Machine-learning estimates, not calculations

crystal, method, remark, result
Pd(001) bonded to SnO2-terminated BaSnO₃(001), estimated r2SCAN+rVV10, this method failed a lab check: a work of adhesion's change between two substrates, work of interfacial separation per unit area 1.88 J/m2
Mo(100) (Im-3m) grown on CuFeO₂(01-12) (R-3m), estimated r2SCAN+rVV10, this method failed a lab check: work of separation, interface separation energy 2.51 J/m2
I4/mmm MoSi2(110) on Pm-3m CsHgF3(100), estimated r2SCAN+rVV10, this method failed a lab check: work of separation, interface separation energy 2.14 J/m2
MoN(10-10) (P6₃mc) grown on SrMg(100) (Pm-3m), estimated r2SCAN+rVV10, -, interface separation energy 2.27 J/m2